Learned estimates of DFT results for materials that may not exist.

ML-r2SCAN gives orthorhombic K2Be(C2O4)2 [Pnma, orthorhombic] a largest phonon DOS gap of 316 1/cm.
ML-r2SCAN+rVV10 predicts that amorphous Ge38Se39Te23 (remark: a learned potential made the glass) has an average distance between bonded atoms of 2.497 angstrom.